Estimated by a model fitted to DFT

[surrogate r2SCAN+rVV10] hexagonal holmium (10-11) deposited on hexagonal AuSn (10-11): work of separation per unit area = 3 J m⁻²
[surrogate r2SCAN+rVV10] tantalum (110) deposited on gallium phosphate (01−12) (remark: this method failed a lab check: a work of adhesion's change between two substrates): interface separation energy = 2.3 J m⁻²
[surrogate r2SCAN+rVV10] tetragonal copper dialuminide (101) deposited on rock-salt potassium hydride (100) (remark: this method failed a lab check: work of separation): work of separation per unit area = 0.7 J m⁻²
[surrogate r2SCAN+rVV10] tetragonal CoPt (001) deposited on rhombohedral neodymium aluminate (01-12) (remark: this method failed a lab check: work of separation): work of separation per unit area = 2.1 J m⁻²
[surrogate r2SCAN+rVV10] zinc (0001) deposited on magnesium titanate (10−14) (remark: this method failed a lab check: a work of adhesion's change between two substrates): interface separation energy = 0.6 J m⁻²
[surrogate r2SCAN+rVV10] orthorhombic calcium hydride (001) deposited on trigonal samarium oxysulfide (0001): work of separation per unit area = 1.1 J m⁻²
[surrogate r2SCAN+rVV10] molybdenum (110) deposited on ruthenium diboride (110) (remark: this method has passed no lab check, and failed one on pairs that react): interface separation energy = 5 J m⁻²
[surrogate r2SCAN+rVV10] WC-type molybdenum phosphide (10-10) deposited on orthorhombic platinum dioxide (110) (remark: this method failed a lab check: work of separation): work of separation per unit area = 3.1 J m⁻²
[surrogate r2SCAN+rVV10] orthorhombic zirconium monosilicide (001) deposited on fcc platinum (111): work of separation per unit area = 4.6 J m⁻²
[surrogate r2SCAN+rVV10] orthorhombic Nb2B3 (111) deposited on β-Mg2Si (111) (remark: this method failed a lab check: work of separation): work of separation per unit area = 2 J m⁻²
[surrogate r2SCAN+rVV10] cadmium (0001) deposited on PtCoO2 (11−20) (remark: this method has passed no lab check, and failed one on pairs that react): interface separation energy = 1.8 J m⁻²
[surrogate r2SCAN+rVV10] cubic Nb3Al2C (110) deposited on hexagonal cobalt (10-10): work of separation per unit area = 3.6 J m⁻²
[surrogate r2SCAN+rVV10] cubic TbHg (100) deposited on C49 zirconium disilicide (001): work of separation per unit area = 2.8 J m⁻²
[surrogate r2SCAN+rVV10] Ce(001) on VB(101) (CrB structure) (remark: this method has passed no lab check, and failed one on pairs that react): interface separation energy = 3.5 J m⁻²
[surrogate r2SCAN+rVV10] orthorhombic trinickel boride (010) deposited on rhombohedral Ge4As2Te7 (0001) (remark: this method failed a lab check: work of separation): work of separation per unit area = 2.6 J m⁻²
[surrogate r2SCAN+rVV10] cubic niobium-tin (100) deposited on fcc copper (111): work of separation per unit area = 3.1 J m⁻²
[surrogate r2SCAN+rVV10] hexagonal tantalum disulfide (0001) deposited on columbite calcium metaniobate (100) (remark: this method failed a lab check: work of separation): work of separation per unit area = 0.6 J m⁻²
[surrogate r2SCAN+rVV10] A15 Nb3Au (100) deposited on cubic LaZn (100): work of separation per unit area = 3.4 J m⁻²
[surrogate r2SCAN+rVV10] hexagonal Nb3S4 (10-10) deposited on CsCl-type LiTl (100): work of separation per unit area = 1.4 J m⁻²
[surrogate r2SCAN+rVV10] iridium (001) deposited on rhenium diboride (11−20) (remark: this method has passed no lab check, and failed one on pairs that react): interface separation energy = 5.8 J m⁻²
[surrogate r2SCAN+rVV10] Im-3m Ta(110) on Fd-3m LuIr2(111): work of separation per unit area = 5.5 J m⁻²
[surrogate r2SCAN+rVV10] Fddd TiGe2(010) on R-3m Sb2Te3(0001) (remark: this method failed a lab check: work of separation): work of separation per unit area = 0.6 J m⁻²
[surrogate r2SCAN+rVV10] cubic titanium carbide (100) deposited on sodalite-type tetracalcium trialuminate (100) (remark: this method failed a lab check: work of separation): work of separation per unit area = 1.7 J m⁻²
[surrogate r2SCAN+rVV10] D88 pentatitanium trisilicide (0001) deposited on monoclinic niobium diantimonide (10-1): work of separation per unit area = 2.3 J m⁻²
[surrogate r2SCAN+rVV10] Ibam Ti6Ge5(011) on Pnma Nd2S3(101) (remark: this method failed a lab check: work of separation): work of separation per unit area = 1.3 J m⁻²
[surrogate r2SCAN+rVV10] rock-salt potassium fluoride (100) deposited on cubic beryllium selenide (110): work of separation per unit area = 0.2 J m⁻²
[surrogate r2SCAN+rVV10] MoSi2-type TaNi2 (112) deposited on trigonal Sb2Te (0001): work of separation per unit area = 2.5 J m⁻²
[surrogate r2SCAN+rVV10] cubic titanium carbide (100) deposited on orthorhombic calcium hydride (100) (remark: this method failed a lab check: work of separation): work of separation per unit area = 1.6 J m⁻²
[surrogate r2SCAN+rVV10] body-centered tetragonal indium (110) deposited on face-centered cubic nickel (111): work of separation per unit area = 2.6 J m⁻²
[surrogate r2SCAN+rVV10] P63/mmc Nd(0001) on P6/mmm ThNi2(0001): work of separation per unit area = 3.2 J m⁻²
[surrogate r2SCAN+rVV10] P6422 TaSi2(0001) on Pm-3m Ni3Si(111): work of separation per unit area = 5 J m⁻²
[surrogate r2SCAN+rVV10] tetragonal barium orthostannate (001) deposited on NaCl-type lutetium nitride (100): work of separation per unit area = 0.7 J m⁻²